Learned estimates of DFT results for possibly hypothetical materials.

[ML-r²SCAN+rVV10] bilayer SrHI (remark: this method failed a lab check): W_sep = 0.251 J m⁻²
[ML-r²SCAN+rVV10] MnAs2Te4 bilayer (remark: this method failed a lab check): W_sep = 0.332 J m⁻²
[ML-r²SCAN+rVV10] ZrTeS bilayer (remark: this method failed a lab check): W_sep = 0.283 J m⁻²
[ML-r²SCAN+rVV10] SnBi2Se4 bilayer (remark: this method failed a lab check): W_sep = 0.297 J m⁻²
[ML-r²SCAN+rVV10] bilayer SnI4O12 (remark: this method failed a lab check): W_sep = 0.732 J m⁻²
[ML-r²SCAN+rVV10] Hf3Se2 bilayer (remark: this method failed a lab check): W_sep = 0.502 J m⁻²
[ML-r²SCAN+rVV10] CrSCl bilayer (remark: this method failed a lab check): W_sep = 0.237 J m⁻²
[ML-r²SCAN+rVV10] bilayer Nb4Co2GeTe12 (remark: this method failed a lab check): W_sep = 0.347 J m⁻²
[ML-r²SCAN+rVV10] ZrGaTe bilayer (remark: this method failed a lab check): W_sep = 0.422 J m⁻²
[ML-r²SCAN+rVV10] PdAg2Cl6 bilayer (remark: this method failed a lab check): W_sep = 0.255 J m⁻²
[ML-r²SCAN+rVV10] TaNiTe3 bilayer (remark: this method failed a lab check): W_sep = 0.351 J m⁻²
[ML-r²SCAN+rVV10] PbReS4 bilayer (remark: this method failed a lab check): W_sep = 0.321 J m⁻²
[ML-r²SCAN+rVV10] TaSe4Cl bilayer (remark: this method failed a lab check): W_sep = 0.282 J m⁻²
[ML-r²SCAN+rVV10] AgS bilayer (remark: this method failed a lab check): W_sep = 0.379 J m⁻²
[ML-r²SCAN+rVV10] In2S5 bilayer (remark: this method failed a lab check): W_sep = 0.380 J m⁻²
[ML-r²SCAN+rVV10] Zr2PS2 bilayer (remark: this method failed a lab check): W_sep = 0.327 J m⁻²
[ML-r²SCAN+rVV10] bilayer CoClS4 (remark: this method failed a lab check): W_sep = 0.292 J m⁻²
[ML-r²SCAN+rVV10] HfSe3 bilayer (remark: this method failed a lab check): W_sep = 0.339 J m⁻²
[ML-r²SCAN+rVV10] ScAsS4 bilayer (remark: this method failed a lab check): W_sep = 0.239 J m⁻²
[ML-r²SCAN+rVV10] TaNi2Te3 bilayer (remark: this method failed a lab check): W_sep = 0.354 J m⁻²
[ML-r²SCAN+rVV10] bilayer WSe2 (remark: this method failed a lab check): W_sep = 0.350 J m⁻²
[ML-r²SCAN+rVV10] NbGeCl2 bilayer (remark: this method failed a lab check): W_sep = 0.245 J m⁻²
[ML-r²SCAN+rVV10] Nb2GaSe2 bilayer (remark: this method failed a lab check): W_sep = 0.391 J m⁻²
[ML-r²SCAN+rVV10] Ag2IF(H2O) bilayer (remark: this method failed a lab check): W_sep = 0.568 J m⁻²
[ML-r²SCAN+rVV10] bilayer V2CS2 (remark: this method failed a lab check): W_sep = 0.401 J m⁻²
[ML-r²SCAN+rVV10] Zn2In2S5 bilayer (remark: this method failed a lab check): W_sep = 0.521 J m⁻²
[ML-r²SCAN+rVV10] TaOsS4 bilayer (remark: this method failed a lab check): W_sep = 0.362 J m⁻²
[ML-r²SCAN+rVV10] MoAg2Se4 bilayer (remark: this method failed a lab check): W_sep = 0.290 J m⁻²
[ML-r²SCAN+rVV10] LuOI bilayer (remark: this method failed a lab check): W_sep = 0.265 J m⁻²
[ML-r²SCAN+rVV10] CuTe2Br bilayer (remark: this method failed a lab check): W_sep = 0.314 J m⁻²
[ML-r²SCAN+rVV10] Ga2Se5 bilayer (remark: this method failed a lab check): W_sep = 0.282 J m⁻²
[ML-r²SCAN+rVV10] SiP2S6 bilayer (remark: this method failed a lab check): W_sep = 0.259 J m⁻²